Estimates for ideal, clean interfaces

With surrogate r2SCAN+rVV10, we obtain for Pnma SrHfO3(010) on P-42m AgIn5Se8(001) a work of separation of 0.71 J/m².

With surrogate r2SCAN+rVV10, we obtain for the triclinic Nb2Se9 (010)/orthorhombic TlF (100) interface a work of separation of 0.21 J/m².

Calculations on the cubic TmMg (100)/orthorhombic HfSi2 (010) interface with surrogate r2SCAN+rVV10 yield a work of separation of 4.04 J/m².

With surrogate r2SCAN+rVV10, we obtain for a film of Ta (110) on TiC (110) (rock salt structure) (remark: this method has passed no lab check, and failed one on pairs that react) a work of separation of 5.25 J/m².